Formula & Space group & Theory & Predicted energy gap [eV] \\
\hline
NaGdBr$_{2}$Cl$_{2}$ & P1 & ML-r2SCAN+rVV10 & 3.4 \\
AgLu$_{3}$O$_{5}$ & P2$_{1}$2$_{1}$2$_{1}$ & ML-DD-r2SCANH with spin-orbit coupling & 4.5 \\